| crystal | symmetry | case | functional | remark | result |
|---|---|---|---|---|---|
| amorphous Ti55La24Hf11Al10 oxide | - | - | ML-r2SCAN with HSE06's shift | a learned potential made the glass; this method failed a lab check | estimated Tauc-plot optical bandgap 4.33 eV |
| W(110) on GaPO4(01−12) (berlinite structure) | - | - | ML-r2SCAN+rVV10 with HSE06 band edges | - | n-type barrier height 2.50 eV |
| Rb3InP2 | P-1 | - | ML-r2SCAN+rVV10 | - | G 8.5 GPa |
| Zn4SbTe2I | I-42m | - | ML-DFT-HSE06 | - | estimated bandgap energy 1.95 eV |
| ZnSrAsF | P4/nmm | substitutional Ac on the Sr site | ML-r2SCAN with HSE06 band edges | further charges may be stable | (+/0) thermodynamic transition level above the valence band edge 1.43 eV |
| Ga$_2$CuO$_5$Ni | I4/m | - | ML-DFT-HSE06 | - | electronic dielectric constant 4.11 |
| Ba$_4$Sb$_2$Se | Fd$\bar{3}$m | - | ML-DFT-HSE06 | - | estimated bandgap energy 1.49 eV |
| β-Al1.5Ga0.5O3/β-Al1.25In0.5Ga0.25O3 on β-Al0.75Ga1.25O3(−201) | - | - | an ML model of a dielectric-dependent hybrid+SOC | this method failed a lab check | conduction band discontinuity ΔE$_c$ (positive if higher in β-Al$_{1.25}$In$_{0.5}$Ga$_{0.25}$O$_3$) -0.72 eV |
| GdLi$_2$SiN$_3$ | C2/m | (001)-oriented surface, from the bulk band edges | ML-DFT-r2SCAN | - | valence band maximum below the vacuum level 3.37 eV |
| Ge$_3$N$_4$ | Fd$\bar{3}$m | - | ML-DFT-r2SCAN | without LO-TO splitting | highest-frequency Γ mode without LO–TO splitting 832 1/cm |
| ScLaO$_3$ | P6$_3$/mmc | (10$\bar{1}$0)-oriented surface | ML-DFT-r2SCAN | - | valence band maximum below the vacuum level 5.40 eV |
| Nb$_2$FeF$_{12}$ | P$\bar{6}$2m | - | ML-r2SCAN+U+rVV10 and HSE06 | - | static dielectric constant κ 5.90 |
| double-layer La$_2$SI$_2$ | - | - | ML-r2SCAN+rVV10 | this method failed a lab check | separation energy per unit area 0.207 J/m² |
| La solute in Rh at 700 K | - | - | ML-DFT-r2SCAN | - | segregation free energy at grain boundaries (ΔF$_{seg}$) -1.80 eV |
| ZrHfSe$_2$S$_2$ | Pmma | (001)-oriented surface | ML-DFT-r2SCAN | - | valence band maximum below the vacuum level 6.15 eV |
| Mn | Im$\bar{3}$m | dilute solid solution of ruthenium | ML-DFT-r2SCAN | - | solution energy relative to the elemental solute -0.46 eV |